Machine-learning estimates, not calculations

## β-Si3N4, K occupying one Si site and substitutional C on the N site side by side
ML-predicted HSE06 results
energy gain upon C_N(+1) + K_Si(0) → C_N–K_Si(+1): 2.82 eV

## bulk 2H-MoS2, interstitial Na paired with an O interstitial
estimated HSE06 results
binding energy in the neutral charge state: 0.19 eV

## zinc-blende CdTe (space group F-43m), Fe on Cd's site next to P on Te's site
surrogate HSE06 results
binding energy for Fe_Cd(+1) + P_Te(-1) → Fe_Cd–P_Te(0): 0.47 eV

## alpha-quartz SiO2 (space group P3221), 1NN complex of the Mg_Si substitutional defect with the V_Si defect
ML-predicted HSE06 results
binding energy (positive if they attract) (Fermi level at mid-gap): 2.12 eV